Surrogate-model predictions

When P63/mmc Zr(0001) on P4/mbm Ta3B2(111) is calculated with ML-estimated r2SCAN+rVV10, the interface separation energy is 4.5 J/m^2. We ran ML-estimated r2SCAN+rVV10 on cadmium fluoride (110) with an osmium(0001) overlayer (remark: this method failed a lab check: a work of adhesion's change between two substrates) and found that its work of interfacial separation per unit area is 1.3 J/m^2.